Throughout this document, values are a machine-learned model's estimates of what the named functional would produce, not calculations or measurements. Some random noise has been added.

If you need the film-substrate work of separation (including relaxation, with the impurity remaining on the surface where it is more stable) for an interface holding H at an areal density of 13.0 nm^-2 between Ir(111) and rutile-type TiO2(101) (remark: this method failed a lab check: a work of adhesion's change between two substrates), ML-estimated r2SCAN+rVV10 gives 0.5 J/m2.
Going by ML-estimated r2SCAN, the relaxed work of separation (impurity left on the energetically preferred surface) for Au(001) bonded to baddeleyite-type HfO2(-111) with 5.7e14 O atoms per square centimetre in between (remark: not checked against measurements) should be about 0.81 J/m2.
System: the interface between Ag(111) and B-ended CuAl2-type W2B(001) containing an amount of F equivalent to 1/2 ML (remark: not checked against measurements); functional: ML-estimated r2SCAN; relaxed work of adhesion: 0.8 J/m².
In the ML-estimated r2SCAN+rVV10 description of the Bi(0001)/B-ended aluminium diboride-type HfB2(0001) stack with 7.2e14 O atoms per square centimetre between the layers (remark: this method has passed no lab check, and failed one on pairs that react), the relaxed work of separation is 0.89 J/m2.
For Co(0001) bonded to SiO2(101) (α-cristobalite structure) with 1.1e15 atoms/cm² of B in between (remark: this method failed a lab check: a work of adhesion's change between two substrates), the relaxed work of adhesion expected from ML-estimated r2SCAN+rVV10 is 0.51 J/m².
In the ML-estimated r2SCAN description of an interface holding 3.7e14 Cl atoms per square centimetre between TiN(001) and LaAlO3(11-20) (rhombohedral perovskite structure) (remark: not checked against measurements), the relaxed adhesion energy (work per area to split the interface, minimized over which surface keeps the impurity) is 0.7 J/m2.
We consider In(101)/HfO2(-111) (baddeleyite structure) with C at 12.2 atoms per nm² between film and substrate (remark: not checked against measurements), for which the ML-estimated r2SCAN work of separation (relaxed separated slabs minus the joined interface, per unit area, with the impurity on its preferred side) is 0.4 J/m².
What does ML-estimated r2SCAN give for the work of adhesion (energy per area to part the interface into relaxed surfaces, leaving the impurity where the energy is lower) of the Ag(001)/SnO2(101) (rutile structure) interface after the addition of F at an areal density of 5.5 nm^-2 (remark: not checked against measurements)? about 1.6 J/m².
The ML-estimated r2SCAN+rVV10 value of the work of separation after relaxation for Sc2O3(110) (bixbyite structure) covered first with F impurities at 5.9e14 cm⁻² and then with Ag(001) (remark: this method failed a lab check: a work of adhesion's change between two substrates) is about 1.3 J/m².
If ML-estimated r2SCAN+rVV10 is used for an interface holding an amount of Cr equivalent to 1.57 ML between Sb(0001) and Zr-ended ZrB2(0001) (aluminium diboride structure) (remark: this method has passed no lab check, and failed one on pairs that react), the resulting relaxed work of separation (cost per unit area of detaching the film, with the impurity on the more favourable face) is 3.3 J/m2.
For Cu(111)/rutile-type SnO2(101) with 1/4 ML of H between film and substrate (remark: not checked against measurements), we find the ML-estimated r2SCAN work of separation to be 1.1 J/m².
The relaxed work of separation (impurity left on the energetically preferred surface) for Sc(0001) in contact with B-ended HfB2(0001) (aluminium diboride structure) across an interface containing C impurities at 5.0e14 cm⁻² (remark: this method has passed no lab check, and failed one on pairs that react), according to ML-estimated r2SCAN+rVV10, is about 4.5 J/m2.
For the relaxed separation energy per unit area for Ru-ended caesium chloride-type RuSi(111) covered first with Si at 0.82 monolayer coverage and then with Au(001) (remark: this method has passed no lab check, and failed one on pairs that react), the ML-estimated r2SCAN+rVV10 value is about 2.1 J/m².
